Machine-learning estimates, not calculations

{"compound": "Pm-3m TiRe(100) on Cmcm TaB(001)", "method": "ML-predicted r2SCAN+rVV10", "work of separation [J/m²]": 6.33}
{"compound": "Pm-3m YMg(110) on Pm-3m MgPd(111)", "method": "ML-predicted r2SCAN+rVV10", "work of separation [J/m²]": 2.82}
{"compound": "tetragonal Mo3B2(100) covered by rutile RuO2(110)", "method": "ML-predicted r2SCAN+rVV10", "work of separation [J/m²]": 4.32}
{"compound": "rhombohedral RbLaS2(0001) covered by cubic Ir3Ge7(110)", "method": "ML-predicted r2SCAN+rVV10", "remark": "this method failed a lab check: work of separation", "work of separation [J/m²]": 0.33}